Estimates, from a fitted model

Columns: ML-estimated formation enthalpy [eV/atom]; ML-estimated volume per atom [Å³]; ML-estimated Debye temperature θ_D [kelvin]; ML-estimated melting point [K]
Ba<sub>9</sub>K<sub>4</sub>Cs<sub>2</sub>Sb<sub>8</sub> | -0.95, 43.1, 144, 1280
La<sub>2</sub>Cr<sub>4</sub>O<sub>15</sub> | -2.28, 14.94, 297, 1067
Eu<sub>2</sub>Tb<sub>3</sub>H<sub>13</sub> | -0.66, 11.12, 363, 1180
Fe<sub>2</sub>Rb<sub>3</sub>Cl<sub>9</sub> | -1.65, 26.5, 180, 745
Mn7GeO12 | -2.03, 10.29, 527, 1634
CdBiSe2F | -1.02, 22.8, 183, 1035
antimony phosphide | -0.04, 23.9, 253, 916
SiN<sub>2</sub>O<sub>7</sub> | -0.90, 12.20, 395, 507